Predictions of a model fitted to DFT (not first-principles results):

We ran ML-HSE06 with spin–orbit coupling on the gallium antimonide/In₀.₁₂₅Al₀.₈₇₅Sb interface, (001) orientation, at the in-plane lattice constant of CdTe (remark: this method failed a lab check) and found that its conduction band offset ΔEc (positive if lower in GaSb) is 0.70 eV.